Estimated by a model fitted to DFT

## Ge, K(Ge) diffusing via V(Ge) in the -2 charge state, diamond-cubic
surrogate r2SCAN results
rate-limiting migration barrier: 2.09 eV